Rough figures, taken from calculations and perturbed at random.

The segregation energy per point defect for a (10-13) grain boundary in ruthenium with sulfur replacing the host atom at the more open site, according to approximate r2SCAN (Ansatz, on a learned potential's structure, coarse mesh), is about -0.74 eV.
[approximate r2SCAN (VASP, on a learned potential's structure, cutoff ev: 450, mesh ang: 32, semicore: True)] The segregation energy per point defect for the Σ13(510) boundary of W with Si occupying interstitial position 3 is 0.26 eV.
When Σ9(114) W GB + Cl_W (loose site) is treated with approximate r2SCAN meta-GGA, the segregation energy per point defect is about -2.67 eV.
For the segregation energy per point defect of a Σ3(111) grain boundary in Cu with O in hole 2, approximate LDA (VASP, on a learned potential's structure) yields -0.57 eV.
The approximate r2SCAN (Ansatz, relaxing) number for the segregation energy per point defect of a (20-21) grain boundary in Ru with O at interstitial site 1, C at interstitial site 3 and substitutional F at the expanded site is -1.95 eV.
When a (10-15) grain boundary in Ru with S in hole 2 is treated with approximate r2SCAN (Ansatz, on a learned potential's structure, mesh ang: 32), the segregation energy per point defect is about -2.35 eV.
At the approximate HSE06 (Ansatz, on a learned potential's structure, mesh ang: 32) level, the segregation energy per point defect for Mo Σ11(332) GB + O_Mo (loose site) + S_Mo (tight site) is about -1.75 eV.
Evaluating the segregation energy per point defect for a (10-13) grain boundary in Ru with its roomy atom taken out with approximate r2SCAN meta-GGA gives about -0.2 eV.
The approximate r2SCAN (VASP, on a learned potential's structure, cutoff ev: 450, mesh ang: 32) data give the segregation energy per point defect for the C-doped Cu Σ3(112) grain boundary (interstitial sites 1 and 2 both occupied) as about -0.28 eV.
If you need the segregation energy per point defect for a Σ17(530) grain boundary in Cu with substitutional S at the loose site, approximate r2SCAN meta-GGA gives -0.6 eV.
The predicted segregation energy per point defect for the B-decorated W Σ5(310) grain boundary (one B atom in each of interstitial voids 1 and 2), using approximate LDA (VASP, on a learned potential's structure), is about -3.4 eV.
The approximate r2SCAN (Ansatz, relaxing) functional places the segregation energy per point defect for a (10-11) grain boundary in ruthenium with carbon filling interstice 1 and sulfur replacing the host atom at the open site at about -0.9 eV.
